These calculated values have been blurred a little, so none is exact

With approximate HSE06, we obtain for mobile interstitial Sb carrying total charge +5 in SrTiO3 (space group I4/mcm) (tetragonal) a migration barrier (in all three dimensions) of 4.21 eV. Calculations on Na atom at an interstitial site in the +1 charge state in cuprite Cu2O with approximate r2SCAN yield a diffusion barrier (in all three dimensions) of 0.06 eV. With approximate r2SCAN, we obtain for mobile interstitial Cl with charge -1 in BN (zinc-blende) (remark: The final single points moved r2SCAN's barrier by +0.13 eV, so it depends on the k-points, or on which electronic state a run finds; At the highest saddle the closed shell isn't the lowest electronic state; If the spin changes on the way, to 2 unpaired electrons, the barrier in r2SCAN in the smaller cell could be as low as 2.69 eV) a migration barrier (in all three dimensions) of 3.3 eV. Calculations on Zr hopping via vacancies in Ga2O3 (space group C2/m) (β-phase, on Ga's site, paired with a vacancy of Ga, charge -2) with approximate r2SCAN (remark: r2SCAN's barrier changed by -0.36 eV from the smaller supercell to the larger, so it may not be converged in the cell's size) yield a kinetic barrier to long-range diffusion (along [0 1 0]) of 2.53 eV. Calculations on the +2 state of O(C) diffusing via V(C) in SiC (4H) with approximate HSE06 yield a migration barrier (within the (0 0 1) plane) of 4.47 eV. Calculations on As migration by the vacancy mechanism in CdTe (space group F-43m) (zinc-blende, on Te's site, paired with a vacancy of Te, charge +1) with approximate r2SCAN yield a kinetic barrier to long-range diffusion (in all three dimensions) of 1.53 eV. Calculations on vacancy-mediated B diffusion in Ge (space group Fd-3m) (diamond-cubic, on Ge's site, paired with a vacancy of Ge, charge -2, unpaired electrons: 1) with approximate r2SCAN (remark: The search reached its limit of time before it had tried every likely hop, so a lower path is likelier than usual; At the lowest form or the saddle a carrier is only weakly bound, and spreads over much of the supercell) yield a migration barrier (in all three dimensions) of 2.52 eV. Calculations on interstitial Zn atoms, q = 0 in hexagonal La2O3 with approximate r2SCAN yield an activation energy for migration (within the (0 0 1) plane) of 0.74 eV. With approximate r2SCAN, we obtain for the +2 state of Pt interstitial in α-quartz SiO2 a diffusion barrier (along [0 0 1]) of 0.75 eV. With approximate r2SCAN, we obtain for the +1 state of interstitial Ag in β-Si3N4 a hopping barrier for long-range diffusion (along [0 0 1]) of 0.32 eV. Calculations on Sn_int carrying total charge 0 in Sc2O3 (bixbyite) with approximate HSE06 yield an energy barrier for diffusion (excluding formation) (in all three dimensions) of 2.4 eV. With approximate r2SCAN, we obtain for Si migration by the vacancy mechanism in Al2O3 (space group C2/m) (θ-phase, on Al's site, paired with a vacancy of Al, charge -2) a migration barrier (along [0 1 0]) of 3.32 eV.